According to ML-r2SCAN+rVV10, Fe (110) bonded to B-terminated CuAl2-structured Mo2B (001) (remark: this method failed a lab check) has a work of separation W_sep of 4.9 J/m2.
According to ML-r2SCAN+rVV10, Pt(111) on Al-ended Nb2AlC(0001) (211 MAX structure) (remark: this method failed a lab check) has a work of separation W_sep of 5.0 J/m2.
According to ML-r2SCAN+rVV10, Pb(001) on Sc2Si2O7(111) (thortveitite structure) (remark: this method failed a lab check) has a work of separation W_sep of 0.3 J/m2.
According to ML-r2SCAN+rVV10, Fe (110) bonded to Sr-terminated orthorhombic perovskite-structured SrHfO3 (010) (remark: this method failed a lab check) has a work of separation W_sep of 1.2 J/m2.